ML estimates for possibly hypothetical materials:

Cmcm MgTi2O5(001) on F-43m BeSe(110) | ML-r²SCAN+rVV10 with HSE06 band edges | VBM of MgTi2O5 relative to BeSe: -2.75 eV